Neural-network predictions for possibly hypothetical materials (not simulated directly)

In0.4375Ga0.5625P/In0.1875Al0.8125As0.625Sb0.375 on GaAs(001); ML-HSE06 + SOC (remark: this method failed a lab check); conduction-band edge of In₀.₁₈₇₅Al₀.₈₁₂₅As₀.₆₂₅Sb₀.₃₇₅ above that of In₀.₄₃₇₅Ga₀.₅₆₂₅P -0.1 eV